# Values estimated by a neural network for real and hypothetical materials

[an ML model of a dielectric-dependent hybrid + SOC] interface of β-Al1.5In0.5O3 with β-Al0.75In0.25GaO3 on β-Ga2O3(−201) (remark: this method failed a lab check): valence band offset Ev(first layer) − Ev(second layer) = -0.1 eV
[an ML model of a dielectric-dependent hybrid + SOC] interface of CaTi0.5Ge0.5O3 with PbTiO3 on SrHfO3(001) (remark: this method failed a lab check): valence band offset Ev(first layer) − Ev(second layer) = -1.1 eV
[an ML model of a dielectric-dependent hybrid + SOC] interface of CaSnO3 with NaSbO3 on CaTiO3(001) (remark: this method failed a lab check): valence band offset Ev(first layer) − Ev(second layer) = 0.3 eV
[an ML model of a dielectric-dependent hybrid + SOC] interface of β-AlGaO3 with β-Al0.25In0.5Ga1.25O3 on β-AlGaO3(010) (remark: this method failed a lab check): valence band offset Ev(first layer) − Ev(second layer) = -0.2 eV
[an ML model of a dielectric-dependent hybrid + SOC] KTaO3/La0.5Y0.5Sc0.5In0.5O3 on PrInS3(001) (remark: this method failed a lab check): valence band offset Ev(first layer) − Ev(second layer) = -0.1 eV
[an ML model of a dielectric-dependent hybrid + SOC] interface of β-Al1.25In0.5Ga0.25O3 with β-Ga2O3 on β-AlIn0.25Ga0.75O3(−201) (remark: this method failed a lab check): valence band offset Ev(first layer) − Ev(second layer) = 0.1 eV
[an ML model of a dielectric-dependent hybrid + SOC] interface of LaAl0.75Y0.25O3 with BiGa0.25Sc0.75O3 on YAl0.25Lu0.75O3(001) (remark: this method failed a lab check): valence band offset Ev(first layer) − Ev(second layer) = -0.9 eV
[an ML model of a dielectric-dependent hybrid + SOC] interface of β-Al1.5In0.5O3 with β-Al1.25Ga0.75O3 on β-AlIn0.25Ga0.75O3(001) (remark: this method failed a lab check): valence band offset Ev(first layer) − Ev(second layer) = 0.0 eV
[an ML model of a dielectric-dependent hybrid + SOC] interface of β-Ga2O3 with β-Al1.5In0.5O3 on β-In0.25Ga1.75O3(001) (remark: this method failed a lab check): valence band offset Ev(first layer) − Ev(second layer) = 0.3 eV
[an ML model of a dielectric-dependent hybrid + SOC] β-In0.25Ga1.75O3/β-Al0.5In0.5GaO3 on β-Al0.25In0.25Ga1.5O3(010) (remark: this method failed a lab check): valence band offset Ev(first layer) − Ev(second layer) = -0.2 eV
[an ML model of a dielectric-dependent hybrid + SOC] interface of β-Al1.5In0.5O3 with β-Al0.5In0.25Ga1.25O3 on β-Al1.25In0.5Ga0.25O3(010) (remark: this method failed a lab check): valence band offset Ev(first layer) − Ev(second layer) = -0.4 eV
[an ML model of a dielectric-dependent hybrid + SOC] interface of Sr0.5Pb0.5SnO3 with Sr0.5Pb0.5Hf0.25Ti0.75O3 on PbZrO3(001) (remark: this method failed a lab check): valence band offset Ev(first layer) − Ev(second layer) = -0.3 eV
[an ML model of a dielectric-dependent hybrid + SOC] interface of BaSn0.25Ti0.75O3 with NaSbO3 on SrTiO3(001) (remark: this method failed a lab check): valence band offset Ev(first layer) − Ev(second layer) = 0.8 eV
[an ML model of a dielectric-dependent hybrid + SOC] interface of LaAl0.25Lu0.75O3 with KTaO3 on LaInO3(001) (remark: this method failed a lab check): valence band offset Ev(first layer) − Ev(second layer) = 0.2 eV
[an ML model of a dielectric-dependent hybrid + SOC] interface of SrSnO3 with La0.5Bi0.5GaO3 on Ba0.5Pb0.5Sn0.5Ti0.5O3(001) (remark: this method failed a lab check): valence band offset Ev(first layer) − Ev(second layer) = -1.2 eV
[an ML model of a dielectric-dependent hybrid + SOC] interface of BaSnO3 with BaZr0.75Hf0.25O3 on LaYO3(001) (remark: this method failed a lab check): valence band offset Ev(first layer) − Ev(second layer) = 0.0 eV
[an ML model of a dielectric-dependent hybrid + SOC] interface of β-Al0.75Ga1.25O3 with β-Al0.5In0.5GaO3 on β-Al0.75Ga1.25O3(−201) (remark: this method failed a lab check): valence band offset Ev(first layer) − Ev(second layer) = -0.6 eV
[an ML model of a dielectric-dependent hybrid + SOC] BaSnO3/LaScO3 on LaInO3(001) (remark: this method failed a lab check): valence band offset Ev(first layer) − Ev(second layer) = -0.5 eV
[an ML model of a dielectric-dependent hybrid + SOC] interface of KTaO3 with LaScO3 on SrTiO3(001) (remark: this method failed a lab check): valence band offset Ev(first layer) − Ev(second layer) = -0.3 eV
[an ML model of a dielectric-dependent hybrid + SOC] KNbO3/NaTaO3 on SrSnO3(001) (remark: this method failed a lab check): valence band offset Ev(first layer) − Ev(second layer) = 0.2 eV
[an ML model of a dielectric-dependent hybrid + SOC] K0.5Ag0.5Ta0.75Nb0.25O3/AgTaO3 on NdScO3(001) (remark: this method failed a lab check): valence band offset Ev(first layer) − Ev(second layer) = -0.3 eV
[an ML model of a dielectric-dependent hybrid + SOC] interface of β-Al1.25Ga0.75O3 with β-Al0.5Ga1.5O3 on β-In0.25Ga1.75O3(010) (remark: this method failed a lab check): valence band offset Ev(first layer) − Ev(second layer) = -0.1 eV
[an ML model of a dielectric-dependent hybrid + SOC] β-Ga2O3/β-Al0.25In0.5Ga1.25O3 on β-AlIn0.25Ga0.75O3(−201) (remark: this method failed a lab check): valence band offset Ev(first layer) − Ev(second layer) = -0.4 eV
[an ML model of a dielectric-dependent hybrid + SOC] NaNbO3/LaScO3 on Sr0.5Pb0.5HfO3(001) (remark: this method failed a lab check): valence band offset Ev(first layer) − Ev(second layer) = 0.3 eV
[an ML model of a dielectric-dependent hybrid + SOC] interface of K0.5Ag0.5TaO3 with K0.5Ag0.5Nb0.75Sb0.25O3 on LaAl0.5Ga0.5O3(001) (remark: this method failed a lab check): valence band offset Ev(first layer) − Ev(second layer) = 0.1 eV
[an ML model of a dielectric-dependent hybrid + SOC] interface of LaAlSe3 with BiAlO3 on CaTiO3(001) (remark: this method failed a lab check): valence band offset Ev(first layer) − Ev(second layer) = -0.5 eV
[an ML model of a dielectric-dependent hybrid + SOC] interface of β-Al0.25In0.25Ga1.5O3 with β-Al0.5In0.5GaO3 on β-AlIn0.25Ga0.75O3(−201) (remark: this method failed a lab check): valence band offset Ev(first layer) − Ev(second layer) = -0.3 eV
[an ML model of a dielectric-dependent hybrid + SOC] interface of β-Al0.25In0.25Ga1.5O3 with β-AlIn0.25Ga0.75O3 on β-Al0.25Ga1.75O3(010) (remark: this method failed a lab check): valence band offset Ev(first layer) − Ev(second layer) = 0.1 eV
[an ML model of a dielectric-dependent hybrid + SOC] KNb0.25Sb0.75O3/K0.5Ag0.5TaO3 on SrGeO3(001) (remark: this method failed a lab check): valence band offset Ev(first layer) − Ev(second layer) = -1.0 eV
[an ML model of a dielectric-dependent hybrid + SOC] NaTa0.25Sb0.75O3/BiAlO3 on La0.5Y0.5AlO3(001) (remark: this method failed a lab check): valence band offset Ev(first layer) − Ev(second layer) = -1.6 eV
[an ML model of a dielectric-dependent hybrid + SOC] interface of KTa0.5Nb0.5O3 with LaAl0.5Sc0.5O3 on K0.5Na0.5TaO3(001) (remark: this method failed a lab check): valence band offset Ev(first layer) − Ev(second layer) = 0.0 eV
[an ML model of a dielectric-dependent hybrid + SOC] Sr0.5Pb0.5ZrO3/SrSn0.5Ti0.5O3 on SrTiO3(001) (remark: this method failed a lab check): valence band offset Ev(first layer) − Ev(second layer) = 1.4 eV